Estimated by a model fitted to DFT

β-Si3N4 (P63/m), C on N's site next to S on N's site
functional: ML-estimated HSE06 hybrid DFT
pair binding energy for (C_N-S_N) (q = +1) formed from C_N (q = 0) + S_N (q = +1) (positive if bound): 0.12 eV

MgO (Fm-3m), I on O's site next to La on Mg's site
functional: surrogate HSE06 hybrid DFT
pair binding energy for Fermi level at the valence band maximum (positive if bound): -0.86 eV

alpha-quartz SiO2 (P3221), Ge on Si's site next to interstitial Li
functional: estimated HSE06 hybrid DFT
remark: shallow levels aren't counted
transition level ε(1+/1−) measured from the VBM: 5.45 eV

monoclinic HfO₂, complex formed by an aluminum-for-hafnium substitution and a cadmium-for-hafnium substitution (AlHf–CdHf)
functional: ML-estimated HSE06 hybrid DFT
remark: shallow levels aren't counted
transition level ε(1−/3−) measured from the VBM: 1.78 eV

GaP, complex formed by a cadmium-for-gallium substitution and a tungsten-for-gallium substitution (CdGa–WGa)
functional: surrogate HSE06 hybrid DFT
pair binding energy for Fermi level at the valence band maximum (positive if bound): 0.71 eV

4H-SiC, complex formed by a carbon-on-silicon antisite and a selenium-for-silicon substitution (CSi–SeSi)
functional: surrogate HSE06 hybrid DFT
pair binding energy for (C_Si-Se_Si) (q = +2) formed from C_Si (q = 0) + Se_Si (q = +2) (positive if bound): 0.15 eV

fluorite-type CaF₂ (Fm-3m), vacancy-assisted diffusion of substitutional boron on calcium sites, charge state -1
functional: ML-predicted r2SCAN meta-GGA
migration barrier: 1.46 eV

Ge, vacancy-assisted diffusion of substitutional cobalt on germanium sites, charge state 0
functional: ML-HSE06 hybrid DFT
migration barrier: 0.95 eV

InP, complex formed by a selenium-for-phosphorus substitution and copper in an interstitial position (Se_P–Cuᵢ)
functional: ML-estimated HSE06 hybrid DFT
remark: shallow levels aren't counted
transition level ε(2+/0) measured from the VBM: 1.35 eV

YOF (R-3m), Cr migration by the interstitial mechanism, rhombohedral, charge 0
functional: ML-predicted HSE06 hybrid DFT
migration barrier: 1.78 eV

zircon-type HfSiO₄, complex formed by a strontium-for-silicon substitution and carbon in an interstitial position (Sr_Si–Cᵢ)
functional: ML-predicted HSE06 hybrid DFT
remark: shallow levels aren't counted
transition level ε(4+/3+) measured from the VBM: 0.46 eV

cuprite Cu₂O (Pn-3m), Cᵢ diffusion, charge state +4
functional: ML-predicted r2SCAN meta-GGA
migration barrier: 1.17 eV

monoclinic ZrO₂ (P2₁/c), Siᵢ diffusion, charge state +2
functional: ML-r2SCAN meta-GGA
migration barrier: 2.56 eV

GaN, vacancy-assisted diffusion of substitutional selenium on nitrogen sites, charge state +2
functional: ML-predicted HSE06 hybrid DFT
migration barrier: 4.41 eV

GaAs, complex formed by an yttrium-for-gallium substitution and hydrogen in an interstitial position (Y_Ga–Hᵢ)
functional: estimated HSE06 hybrid DFT
pair binding energy for (Y_Ga-Hᵢ) (q = -1) formed from Y_Ga (q = 0) + Hᵢ (q = -1) (positive if bound): 0.36 eV

ZrSiO₄ (I4₁/amd), complex formed by a nitrogen-for-oxygen substitution and lithium in an interstitial position (N_O–Liᵢ)
functional: ML-HSE06 hybrid DFT
pair binding energy for neutral defects (positive if bound): 4.39 eV